Surrogate-model predictions for known or invented materials (not simulated directly)

When MnPd₇P₂ (I4/mmm) is calculated with ML-r2SCAN, the ρ_calc is 9.5 g/cm^3.
When Li₃TaTe₄ (C2/c) is calculated with ML-r2SCAN+rVV10, the ρ_calc is 5.52 g/cm^3.
When Ta₄Ge₄As₈Ir₂O₃ (Fd-3m) is calculated with ML-r2SCAN, the ρ_calc is 9.3 g/cm^3.
We ran ML-r2SCAN on Na₃Mg₂Cu₆Bi₃O₁₄ (P4/nmm) and found that its ρ_calc is 6.41 g/cm^3.